Surrogate-model predictions

According to surrogate r²SCAN+rVV10, ThP (100) [Fm-3m] on top of Ti2C (100) [Fd-3m] has a work of separation W_sep of 2.25 J m-2. At the surrogate r²SCAN+rVV10 level, PaIr3 (100) [Pm-3m] on top of SrAg5 (0001) [P6/mmm] shows a work of separation W_sep of 3.14 J m-2.